Throughout this document, values are a machine-learned model's estimates of what the named functional would produce, not calculations or measurements. Some random noise has been added.

The estimated HSE06 prediction for the defect binding energy (pair and separate parts all uncharged, positive means bound) of the 1NN complex of one N atom in place of a host C atom with a substitutional Hf atom in C (Fd-3m) is 2.5 eV.
In this work, the segregation energy (final minus initial energy as the dopant leaves the semiconductor interior for the best interface site) for a single Se atom replacing Si at the buried interface of Mo2B-covered Si(001) (remark: an idealized interface) at the estimated r2SCAN level is -1.9 eV.
We consider the interface between Bi(0001) and PtSi(111) (MnP structure) containing an amount of S equivalent to 0.71 ML (remark: this method has passed no lab check, and failed one on pairs that react), for which the estimated r2SCAN+rVV10 interfacial work of separation is about 0.6 J/m2.
Estimated binding energy (energy released when two neutral defects form a neutral pair) for interstitial Fe in the first coordination shell of As at a site normally held by O in cuprite Cu2O (estimated HSE06): 1.8 eV.
Method: estimated HSE06; property: defect-defect binding energy; structure: an interstitial Zr atom in the first coordination shell of one P atom in place of a host Ge atom in SiGe, ordered as zinc blende (the real alloy is random) (remark: all defects neutral); value: about 0.4 eV.
When the Si_B substitutional defect with the Sc interstitial as its nearest neighbour in BAs is treated with estimated HSE06, the defect-pair binding energy (all species neutral, positive for attraction) is about 0.0 eV.
For vanadium on the Ge sublattice and the As-on-Ge substitution side by side in Ge (Fd-3m) (remark: all defects neutral), the estimated HSE06 defect-pair binding energy is 0.7 eV.
For reference, the estimated r2SCAN relaxed work of adhesion for NaCl(110) (rock salt structure) coated with Fe(110), with H at a dose of 3.0e14 cm^-2 at the boundary (remark: not checked against measurements) is 0.3 J/m2.
Checked the estimated HSE06 association energy (energy released on pairing, with all species neutral) for the Ti interstitial adjacent to Bi on the O sublattice in cuprite Cu2O and got 2.17 eV.
